Y$_3$Zr$_3$CoSb$_2$ [P-62m] | ML-DFT-r2SCAN | plasma frequency 2.4 eV
Cr$_2$ZnAl [P4/mmm] | ML-DFT-r2SCAN | plasma frequency 3.1 eV
NbCrMnAl [F-43m] | ML-DFT-r2SCAN | plasma frequency 0.6 eV
Mg$_2$RhAl$_6$ [P-3m1] | ML-DFT-r2SCAN | plasma frequency 5.0 eV